Machine-learning estimates for known or invented materials.

ML-r²SCAN gives AlZn on amorphous Al2O3 (remark: a learned potential made the glass; this method failed a lab check) a WF_eff of 3.7 eV.
ML-r²SCAN predicts that a film of AlSc on amorphous ZrO2, with 2 interfacial O atoms per nm² (remark: a learned potential made the glass; this method failed a lab check) has a WF_eff of 3.6 eV.
ML-r²SCAN predicts that AuW on amorphous Al2O3 with 4.5 O/nm² between them (remark: a learned potential made the glass; this method failed a lab check) has a WF_eff of 5.3 eV.
ML-r²SCAN predicts that crystalline Mo3Ta on amorphous HfO2 (remark: a learned potential made the glass; this method failed a lab check) has a WF_eff of 3.9 eV.
ML-r²SCAN gives a film of crystalline Y on amorphous HfSiO4, with 2 interfacial O atoms per nm² (remark: a learned potential made the glass; this method failed a lab check) a WF_eff of 3.7 eV.
ML-r²SCAN predicts that a film of crystalline TiN on amorphous HfO2 (remark: a learned potential made the glass; this method failed a lab check) has a WF_eff of 3.7 eV.
ML-r²SCAN predicts that a film of Os3Pt on amorphous Al2O3 (remark: a learned potential made the glass; this method failed a lab check) has a WF_eff of 4.9 eV.
ML-r²SCAN gives a film of largely disordered Ta3Ba on amorphous HfO2, with 4.5 interfacial O atoms per nm² (remark: a learned potential made the glass; this method failed a lab check) a WF_eff of 3.3 eV.
ML-r²SCAN gives a film of crystalline PtW on amorphous Al2O3, with 2 interfacial O atoms per nm² (remark: a learned potential made the glass; this method failed a lab check) a WF_eff of 4.9 eV.
ML-r²SCAN gives crystalline ReZr on amorphous Al2O3 with 4.5 O/nm² between them (remark: a learned potential made the glass; this method failed a lab check) a WF_eff of 3.6 eV.
ML-r²SCAN predicts that a film of crystalline Zr3MoC4 on amorphous HfO2, with 7 interfacial O atoms per nm² (remark: a learned potential made the glass; this method failed a lab check) has a WF_eff of 3.9 eV.
ML-r²SCAN predicts that a film of CuIr on amorphous Al2O3 (remark: a learned potential made the glass; this method failed a lab check) has a WF_eff of 4.4 eV.
ML-r²SCAN gives a film of HfRh on amorphous SiO2 (remark: a learned potential made the glass; this method failed a lab check) a WF_eff of 3.9 eV.
ML-r²SCAN gives crystalline YZrN2 on amorphous SiO2 (remark: a learned potential made the glass; this method failed a lab check) a WF_eff of 3.0 eV.
ML-r²SCAN gives a film of crystalline Zr3ScN4 on amorphous HfSiO4, with 4.5 interfacial O atoms per nm² (remark: a learned potential made the glass; this method failed a lab check) a WF_eff of 4.5 eV.
ML-r²SCAN predicts that a film of BiRh on amorphous ZrO2 (remark: a learned potential made the glass; this method failed a lab check) has a WF_eff of 4.4 eV.
ML-r²SCAN gives a film of BaPt on amorphous ZrO2, with 7 interfacial O atoms per nm² (remark: a learned potential made the glass; this method failed a lab check) a WF_eff of 4.0 eV.
ML-r²SCAN gives a film of PtW on amorphous HfSiO4 (remark: a learned potential made the glass; this method failed a lab check) a WF_eff of 4.8 eV.
ML-r²SCAN gives a film of Pt3Sc on amorphous HfSiO4, with 4.5 interfacial O atoms per nm² (remark: a learned potential made the glass; this method failed a lab check) a WF_eff of 5.4 eV.
ML-r²SCAN predicts that a film of Pt3Mn on amorphous ZrO2 (remark: a learned potential made the glass; this method failed a lab check) has a WF_eff of 4.9 eV.
ML-r²SCAN gives crystalline W3Rh on amorphous HfO2 with 4.5 O/nm² between them (remark: a learned potential made the glass; this method failed a lab check) a WF_eff of 4.5 eV.
ML-r²SCAN gives a film of crystalline Ta3YN4 on amorphous HfO2 (remark: a learned potential made the glass; this method failed a lab check) a WF_eff of 3.7 eV.
ML-r²SCAN gives a film of crystalline Zr3SrN4 on amorphous HfSiO4, with 7 interfacial O atoms per nm² (remark: a learned potential made the glass; this method failed a lab check) a WF_eff of 4.4 eV.
ML-r²SCAN predicts that a film of largely disordered La3Ir on amorphous Al2O3, with 2 interfacial O atoms per nm² (remark: a learned potential made the glass; this method failed a lab check) has a WF_eff of 3.1 eV.